crystal & functional & remark & effective gate work function φ_m,eff [eV] \\
\hline
crystalline AuW on amorphous ZrO2 with 4.5 O/nm² between them & ML-r2SCAN & a learned potential made the glass; this method failed a lab check & 4.8 \\
Ir3V/amorphous Al2O3 stack, with 7 O/nm² at the interface & ML-r2SCAN & a learned potential made the glass; this method failed a lab check & 6.1 \\
RhTi on amorphous HfSiO4 & ML-r2SCAN & a learned potential made the glass; this method failed a lab check & 4.2 \\
Al3Ti/amorphous SiO2 stack & ML-r2SCAN & a learned potential made the glass; this method failed a lab check & 4.0 \\
crystalline Ti3Ir/amorphous ZrO2 stack & ML-r2SCAN & a learned potential made the glass; this method failed a lab check & 3.7 \\
TiC on amorphous ZrO2 & ML-r2SCAN & a learned potential made the glass; this method failed a lab check & 4.6 \\
Mn3Ba/amorphous Al2O3 stack, with 4.5 O/nm² at the interface & ML-r2SCAN & a learned potential made the glass; this method failed a lab check & 3.3 \\
Zr3Os/amorphous ZrO2 stack & ML-r2SCAN & a learned potential made the glass; this method failed a lab check & 3.7 \\